These calculated values have been blurred a little, so none is exact

We ran approximate HSE06 on Va_O–Va_O in alpha-quartz silicon dioxide (remark: v_O–v_O(+2) may not be converged) and found that its transition level ε(2+/0) measured from the VBM is 3.48 eV.